| Formula | Symmetry | Case | Theory | E_form [eV] |
|---|---|---|---|---|
| CuLaPt | F-43m | neutral Pt vacancy, Pt-rich | ML-DFT (r2SCAN) | 1.9 |